Machine-learning estimates, not calculations

MgAu (111) on RbO (011); ML-predicted r2SCAN+rVV10 (remark: this method failed a lab check: work of separation); work per unit area to separate the interface into two free surfaces: 0.5 J/m^2
hexagonal NbN (10-10) on Zr₂Ni (211); ML-predicted r2SCAN+rVV10; work per unit area to separate the interface into two free surfaces: 4.1 J/m^2
Hf₂N₂S (01-11) on KErTe₂ (10-11); ML-predicted r2SCAN+rVV10; work per unit area to separate the interface into two free surfaces: 0.4 J/m^2
ZrW₂ (100) on SrTe (100); ML-predicted r2SCAN+rVV10 (remark: this method failed a lab check: work of separation); work per unit area to separate the interface into two free surfaces: 1.3 J/m^2